Estimates, from a fitted model

For each compound: ML-estimated band gap [eV]; ML-estimated formation enthalpy [eV/atom]; ML-estimated highest phonon frequency [cm-1]
IrWO4 = 1.19, -1.56, 810
PdSeO (Pbca) = 0.92, -0.46, 550
CdInPS0.8Se0.2 (R3m) = 1.58, -0.55, 340
La0.61Y0.39H3 = 2.18, -0.61, 1600
Mg2Si0.95Ge0.05O4 = 8.06, -3.18, 960
Zn2SiGeP4 = 2.02, -0.36, 480
Cs0.8Li0.2InTe2 = 1.77, -0.82, 270
CsPbI1.9Br1.1 (Pnma, no. 62) = 2.03, -1.20, 130
Sb0.94P0.06SI = 1.92, -0.29, 350
Al0.6Mn0.4N = 2.70, -1.16, 770
GaN0.7As0.3 = 1.51, -0.47, 600
CsTm2AsS7 = 2.43, -1.34, 450
Li3Mg6SbP4 = 1.68, -0.81, 360
Ni1.8Co0.2Te3O8 = 3.61, -1.21, 780
Cd2SiSnP4 = 1.85, -0.24, 470
Mo0.96Sb0.04S2 = 1.82, -0.95, 470
CsPbBr1.09Cl1.91 = 2.71, -1.58, 160
CeIrO4 = 0.83, -2.29, 670
Cs2AgBiBr2.57I3.43 = 2.07, -1.10, 170
B2Se3 = 2.29, -0.23, 900
Rb0.5Cs0.5HSO4 = 7.37, -1.74, 2000
TlPAu0.28Ni0.72Se3 = 1.23, -0.28, 450
Na2Y2GeS6 = 3.05, -1.64, 420
PF2.7Br0.3 = 6.45, -2.22, 880